ML estimates for known or invented materials (not calculations).

## Nd4Zr3O12 (neodymium zirconium oxide) (P1, No. 1), T = 300 K
ML-r²SCAN results
isotopically pure lattice thermal conductivity: 2.4 W/m-K

## Gd3Ga4Co2O12 (gadolinium gallium cobalt oxide) (Pna21, No. 33)
ML-r²SCAN results
κ_L (avg., isotopically pure, 300 K, r2SCAN-BTE): 4 W/m-K